monoclinic InSi15Sn2P35 (Pm)
functional: ML-r2SCAN
estimated min. direct gap: 1.06 eV

Mn3O2(RhO3) (Pbam)
functional: ML-HSE06
estimated min. direct gap: 1.55 eV

Li2Se2O7 (Fdd2)
functional: ML-HSE06
estimated min. direct gap: 5.72 eV

Al9Ag3AsP12Se6 (P-4m2)
functional: ML-r2SCAN+rVV10
estimated min. direct gap: 0.48 eV

orthorhombic ScHf2ZrN5 (Cmcm)
functional: ML-r2SCAN
estimated min. direct gap: 0.84 eV

tetragonal Ba2Mg2O(O2)3 (P4/mmm)
functional: ML-HSE06
estimated min. direct gap: 3.89 eV

monoclinic In2TeSe5 (C2)
functional: ML-r2SCAN+rVV10
estimated min. direct gap: 1.47 eV

monoclinic Ba3CaGdTaMo4O20 (P21)
functional: ML-r2SCAN
estimated min. direct gap: 3.91 eV

BaSrBiNbO6 (R3m)
functional: ML-r2SCAN
estimated min. direct gap: 2.61 eV

orthorhombic ZnHfN2 (Pca21)
functional: ML-r2SCAN
estimated min. direct gap: 2.97 eV

trigonal CaCrIrO6 (P312)
functional: ML-r2SCAN
estimated min. direct gap: 0.31 eV

monoclinic Fr2Sr2PuO6 (C2/m)
functional: ML-HSE06
estimated min. direct gap: 2.82 eV

orthorhombic SrP6N12H4 (Fmm2)
functional: ML-HSE06
estimated min. direct gap: 6.03 eV

monoclinic NaRhGeO4 (P21/m)
functional: ML-HSE06
estimated min. direct gap: 3.71 eV

Ba4Sb2O (I4mm)
functional: ML-r2SCAN+rVV10
estimated min. direct gap: 0.94 eV

trigonal Cu2TcF6 (P-31m)
functional: ML-HSE06
estimated min. direct gap: 1.68 eV